Estimates for ideal, clean interfaces

PdF4 (010) [Fdd2] covered by MoTe2 (0001) [P63/mmc] by surrogate r2SCAN+rVV10 -> interface separation energy 1 J m-2
Pnma Fe3C(010) on Pm-3m PrHg(111) by surrogate r2SCAN+rVV10 -> interface separation energy 2.6 J m-2
ZnO2H2 (001) [P212121] covered by KrF2 (112) [I4/mmm] by surrogate r2SCAN+rVV10 -> interface separation energy 0.6 J m-2
VTc (110) [Pm-3m] covered by Ir (111) [Fm-3m] by surrogate r2SCAN+rVV10 -> interface separation energy 5.9 J m-2
Nb (111) [Im-3m] covered by MoB2 (10-14) [R-3m] by surrogate r2SCAN+rVV10 -> interface separation energy 4 J m-2
Gd2BiO2 (001) [I4/mmm] covered by Cr5B3 (001) [I4/mcm] by surrogate r2SCAN+rVV10 -> interface separation energy 3.8 J m-2
P-3m1 NiTe2(0001) on Fm-3m Rb2O(100) by surrogate r2SCAN+rVV10 (remark: this method failed a lab check: work of separation) -> interface separation energy 0.5 J m-2
Rb2TeCl6 (111) [Fm-3m] covered by Ge (111) [Fd-3m] by surrogate r2SCAN+rVV10 -> interface separation energy 0.4 J m-2
ScB2 (0001) [P6/mmm] covered by NbB2 (10-11) [P6/mmm] by surrogate r2SCAN+rVV10 -> interface separation energy 4 J m-2
AgInS2 (101) [I-42d] covered by MgPdF6 (01-12) [R-3] by surrogate r2SCAN+rVV10 -> interface separation energy 0.7 J m-2
AlInN2 (010) [Pmc21] [wurtzite (10-10)] covered by TaB (010) [Cmcm] by surrogate r2SCAN+rVV10 (remark: this method failed a lab check: work of separation) -> interface separation energy 3.7 J m-2
Ir (100) [Fm-3m] covered by Nb3S4 (10-10) [P63/m] by surrogate r2SCAN+rVV10 -> interface separation energy 3 J m-2
Rh (100) [Fm-3m] covered by MoN (10-10) [P63mc] by surrogate r2SCAN+rVV10 -> interface separation energy 4.1 J m-2
Nb5Si3 (110) [I4/mcm] covered by MoB2 (01-12) [R-3m] by surrogate r2SCAN+rVV10 -> interface separation energy 5 J m-2
Lu (0001) [P63/mmc] covered by RuO2 (110) [P42/mnm] by surrogate r2SCAN+rVV10 -> interface separation energy 5.8 J m-2
Os (0001) in contact with PbO (001) (litharge type) by surrogate r2SCAN+rVV10 (remark: this method failed a lab check: a work of adhesion's change between two substrates) -> work of interfacial separation per unit area 1.1 J m-2
CaCO3 (10-11) [R-3c] covered by SnWO4 (010) [Pnna] by surrogate r2SCAN+rVV10 -> interface separation energy 0.6 J m-2
ZrH2 (101) [I4/mmm] covered by Sb (0001) [R-3m] by surrogate r2SCAN+rVV10 -> interface separation energy 0.8 J m-2
SrS (100) [Fm-3m] covered by HgIn (11-20) [R-3m] by surrogate r2SCAN+rVV10 (remark: this method failed a lab check: work of separation) -> interface separation energy 0.6 J m-2
Ru (10-11) [P63/mmc] covered by Nb3Si (100) [P42/n] by surrogate r2SCAN+rVV10 -> interface separation energy 5.1 J m-2
Pm-3m SmRh(110) on P4/mcc TaTe4(100) by surrogate r2SCAN+rVV10 -> interface separation energy 1.7 J m-2
Ti3Se4 (10-10) [P63/m] covered by FeAl6 (001) [Cmcm] by surrogate r2SCAN+rVV10 -> interface separation energy 1.5 J m-2
Pd (111) [Fm-3m] covered by La (0001) [P63/mmc] by surrogate r2SCAN+rVV10 -> interface separation energy 4.3 J m-2
CdS (110) [F-43m] covered by K2Te (110) [Fm-3m] by surrogate r2SCAN+rVV10 -> interface separation energy 0.6 J m-2
R-3m LiCoO2(10-14) on R-3m RbLuS2(0001) by surrogate r2SCAN+rVV10 -> interface separation energy 0.3 J m-2
Y3Ge5 (010) [Fdd2] covered by Pt (111) [Fm-3m] by surrogate r2SCAN+rVV10 -> interface separation energy 3.4 J m-2
La2O2Te (101) [I4/mmm] covered by Mo3Te4 (01-12) [R-3] by surrogate r2SCAN+rVV10 (remark: this method failed a lab check: work of separation) -> interface separation energy 0.5 J m-2
RbDyS2 (10-11) [R-3m] covered by BaMg2As2 (0001) [P-3m1] by surrogate r2SCAN+rVV10 -> interface separation energy 0.5 J m-2
CuFeO2 (01-12) [R-3m] covered by In (101) [I4/mmm] by surrogate r2SCAN+rVV10 (remark: this method failed a lab check: work of separation) -> interface separation energy 0.8 J m-2
Rh (100) [Fm-3m] covered by NbP (001) [I41md] by surrogate r2SCAN+rVV10 -> interface separation energy 5.2 J m-2
Cu (110) [Fm-3m] covered by Co2MnAl (111) [Fm-3m] by surrogate r2SCAN+rVV10 -> interface separation energy 3.8 J m-2
La2O3 (01-11) [P-3m1] covered by KYS2 (0001) [R-3m] by surrogate r2SCAN+rVV10 -> interface separation energy 0.4 J m-2